These calculated values have been blurred a little, so none is exact

Compound  Symmetry  Case  Method  Remark  Result
β-Si3N4  -  Zr atom occupying a Si site  approximate HSE06  some electrons of Zr_Si(-2) may be the host's own  transition level above valence band (-1/-2) 5.49 eV
monoclinic HfO2  P21/c  Zr on Hf's site next to interstitial Li  approximate HSE06  some electrons of Zr_Hf–Li_i(0) may be the host's own  association energy for Zr_Hf(0) + Li_i(0) → Zr_Hf–Li_i(0) 0.64 eV